Approximate values: calculated results with some random noise added.

Our approximate r2SCAN estimate of the interfacial segregation energy relative to bulk Si0.5Ge0.5 for O as an interstitial at the interface of Si0.5Ge0.5 on Ge(001) (0.78×10¹⁴ per cm²) (remark: the alloy is an ordered stand-in) is -0.04 eV.
The approximate HSE06 prediction for the interfacial segregation energy (Si bulk reference) of Al incorporated on Ge or Si sites at the boundary between the Si0.75Ge0.25 layer and the underlying Si(001) (1.69 × 10¹⁴ atoms per square centimeter) (remark: the alloy is an ordered stand-in) is about -0.20 eV.
Using approximate r2SCAN, we find that the interfacial segregation energy relative to bulk Si0.5Ge0.5 for Cu in an interfacial interstitial site of the Si0.5Ge0.5/Si(110) heterostructure (0.6 × 10¹⁴ atoms per square centimeter) (remark: the alloy is an ordered stand-in) is -0.21 eV.
Method: approximate r2SCAN; property: interfacial segregation energy relative to bulk In0.5Ga0.5As; structure: Sn substituting for Al, Ga or In at the In0.5Al0.5As/In0.5Ga0.5As(001) interface (1.44 × 10¹⁴ atoms per square centimeter); value: 0.1 eV.
Property: interfacial segregation energy (Si bulk reference); system: Cl as an interstitial at the interface of Si0.5Ge0.5 on Si(111) (0.65×10¹⁴ per cm²) (remark: the alloy is an ordered stand-in); approximate r2SCAN value: about -0.38 eV.
The interfacial segregation energy relative to bulk In0.5Al0.5As obtained with approximate r2SCAN for interstitial F at the In0.5Al0.5As/In0.5Ga0.5As(001) interface (1.44 × 10¹⁴ atoms per square centimeter) is about -0.1 eV.
Q: What is the approximate HSE06 interfacial segregation energy relative to bulk Al0.25Ga0.75N for Sc incorporated on Al or Ga sites at the Al0.25Ga0.75N/GaN(0001) heterojunction interface (2.85 × 10¹⁴ atoms per square centimeter)? A: -0.02 eV.
At the approximate HSE06 level, the interfacial segregation energy relative to bulk InP for Fe incorporated on Ga or In sites at the In0.5Ga0.5As/InP(001) heterojunction interface (1.43 × 10¹⁴ atoms per square centimeter) is about -0.1 eV.
For F in an interfacial interstitial site of the Si0.5Ge0.5/Ge(001) heterostructure (0.78 × 10¹⁴ atoms per square centimeter) (remark: the alloy is an ordered stand-in), approximate r2SCAN gives the interfacial segregation energy relative to bulk Si0.5Ge0.5 as -0.1 eV.
Approximate HSE06 interfacial segregation energy (Si bulk reference) for Br in an interfacial interstitial site of the Si0.75Ge0.25/Si(001) heterostructure (1.69 × 10¹⁴ atoms per square centimeter) (remark: the alloy is an ordered stand-in): -0.14 eV.
The interfacial segregation energy relative to bulk In0.5Al0.5As that approximate r2SCAN assigns to Sb in place of As or P at the interface of In0.5Al0.5As on InP(001) (1.43×10¹⁴ per cm²) is -0.10 eV.
